Wherever a method is named below, the value is a machine-learned estimate of what it would give, not a calculation or measurement. Some random noise has been added.

In the ML-HSE06 description of an extra Au atom between lattice sites attached to the Ga2V cluster in germanium, the neutral-interstitial binding energy is about 4.62 eV.
Checked the ML-HSE06 pairwise binding energy for W at an interstitial site with In occupying one Si site as its nearest neighbour in SiGe (F-43m) (remark: all defects neutral) and got about 1.3 eV.
Checked the ML-r2SCAN work of adhesion (energy per area to part the interface into relaxed surfaces, leaving the impurity where the energy is lower) for TaN(110) (rock salt structure) coated with W(110), with 4.9e14 Ti atoms per square centimetre at the boundary (remark: not checked against measurements) and got about 3.90 J/m2.
The relaxed film-substrate work of separation for Ni(001) on Y2SiO5(001) (X2 oxyorthosilicate structure) with B at a coverage of 1/4 ML between them (remark: not checked against measurements), according to ML-r2SCAN, is about 1.4 J/m².
If ML-r2SCAN+rVV10 is used for Co(0001) deposited over B at 2/3 monolayer coverage on ZrSiO4(100) (zircon structure) (remark: this method failed a lab check: a work of adhesion's change between two substrates), the resulting relaxed adhesion energy (work per area to split the interface, minimized over which surface keeps the impurity) is 1.2 J/m².
Method: ML-r2SCAN+rVV10; property: relaxed separation work (lower of the values for leaving the impurity on the film or on the substrate); structure: In(101) in contact with ZrO2(111) (baddeleyite structure) across an interface containing C at a coverage of 1/3 ML (remark: this method failed a lab check: a work of adhesion's change between two substrates); value: 0.75 J/m².
For one Mo atom in an interstitial position added to a complex of one vacancy and three C on adjoining lattice sites in germanium, ML-HSE06 gives the interstitial detachment energy (cost of moving the added interstitial far from the cluster, all species neutral) as 4.73 eV.
This section concerns the N_i defect as a nearest neighbour of Cl substituting for O in rutile GeO2, whose defect-pair binding energy (all species neutral, positive for attraction) in ML-HSE06 is 1.6 eV.
For an interstitial S atom adjacent to an interstitial C atom in La2O3, the neutral-state binding energy at the ML-HSE06 level of theory is 1.23 eV.
For a single Cr interstitial at the interface of Si(111) with an overlayer of Er5Si3 (remark: an idealized interface), we find the ML-r2SCAN solute segregation energy (energy with the dopant at its preferred interface site less that with it in the semiconductor) to be about -2.28 eV.
Property: work of adhesion (energy per area to part the interface into relaxed surfaces, leaving the impurity where the energy is lower); system: an overlayer of Sn(100) on β-gallia-type Ga2O3(100) with N at an areal density of 8.9 nm^-2 at the buried interface (remark: this method failed a lab check: a work of adhesion's change between two substrates); ML-r2SCAN+rVV10 value: 0.6 J/m².
For substitutional Al at the interface between Yb and Ge(110) (remark: an idealized interface), ML-r2SCAN gives the dopant segregation energy (best interface site relative to the semiconductor interior, negative if the interface is preferred) as about -1.1 eV.
Question: For the Cl_O substitutional defect and the Se_O substitutional defect in adjacent positions in the BeO lattice (remark: all defects neutral), what is the binding energy in ML-HSE06? Answer: -0.5 eV.
